amorphous B0.8Hf0.2O1.6 on GaN / ML-r2SCAN with hybrid band edges (remark: a learned potential made the glass; this method failed a lab check) / conduction-band offset ΔE_c (B0.8Hf0.2O1.6 minus GaN): 3.85 eV
SnS(100)/monoclinic Al2O3(100) interface / ML-r2SCAN+rVV10 (remark: this method failed a lab check) / work of separation: 0.35 J/m2
Mn2InCr3Se8 [R-3m] / ML-r2SCAN and HSE06 / static dielectric constant κ: 11.6
phosphorene monolayer supported on graphite / ML-r2SCAN+rVV10 with HSE06 band edges (remark: this method failed a lab check) / n-type barrier height: 0.74 eV